README: all listed values are machine-learned estimates of what the stated method would give and should not be cited as calculations or measurements. Some random noise has been added.

The defect binding energy (pair and separate parts all uncharged, positive means bound) that surrogate hybrid DFT (HSE06) assigns to one Si atom in place of a host Te atom immediately neighbouring an adsorbed Nb atom in single-layer MoTe₂ is 0.5 eV.
For the Na$_{\mathrm{i}}$–Zr$_{\mathrm{i}}$ pair in 4H-silicon carbide, we find the surrogate hybrid DFT (HSE06) binding energy (positive if they attract) (between neutral defects) to be about 2.41 eV.
Applied to single-layer MoTe₂ containing Y occupying one Te site and Nb at a site normally held by Te as nearest neighbours (remark: all defects neutral), surrogate hybrid DFT (HSE06) gives the pairwise binding energy as 1.0 eV.
For the (Sn(Ga) + Br(O)) complex in monoclinic Ga2O3, the binding energy (positive if they attract) (between neutral defects) at the surrogate hybrid DFT (HSE06) level of theory is -0.49 eV.
The entry for the first-neighbour pair formed by an added Co atom on top of the layer and the Pd adatom in single-layer WS₂ (remark: all defects neutral) records the surrogate hybrid DFT (HSE06) pairwise binding energy as about 1.3 eV.
We report the surrogate hybrid DFT (HSE06) binding energy (positive if they attract) (between neutral defects) for P on O's site next to interstitial Cr in rutile SnO2 (P42/mnm) as 3.0 eV.
The surrogate hybrid DFT (HSE06) result for the pair binding energy (neutral pair from neutral constituents, energy cost of separating the pair) of a vacancy–W defect pair (V_O–W_i) in tetragonal tin monoxide is about 0.6 eV.
The E$_{b}$ (neutral defects, energy cost of separating the pair) obtained with surrogate hybrid DFT (HSE06) for Al on Ga's site next to Hf on Ga's site in zinc-blende GaP (F-43m) is 1.0 eV.
